Q: What does ML-r2SCAN and r2SCAN+rVV10 give for Zn2GeTe4 (I-42m)?
A: The electronic part of the relative permittivity (ε_el) is 9.3.

Q: What does ML-DFT-HSE06 give for CrPbCa2O6 (P-1)?
A: The electronic part of the relative permittivity (ε_el) is 5.12.

Q: What does ML-DFT-r2SCAN give for SrOHCl (Pnma)?
A: The electronic part of the relative permittivity (ε_el) is 2.70.

Q: What does ML-DFT-HSE06 give for MgSrF4 (I4/mcm)?
A: The electronic part of the relative permittivity (ε_el) is 2.00.